# Machine-learning estimates for known or invented materials

[ML-r2SCAN+U] SnMg₁₆Ge₇O₃₂ in P4̄3m, no. 215: G-modulus = 83 GPa
[ML-HSE06] Ca₃GeO in Pm3̄m, no. 221, substitutional La impurity at the Ca site (La_{Ca}) (remark: further charges may be stable): trap level E_t − E_v (0/+1) = 0.4 eV
[ML-r2SCAN+rVV10] Y₂C (0001) on CaF₂ (111) (remark: this method failed a lab check): work of interfacial separation = 0.8 J/m2
[ML-r2SCAN+rVV10] KMgH₃ (110) on YPO₄ (100) (remark: this method failed a lab check): work of interfacial separation = 1.4 J/m2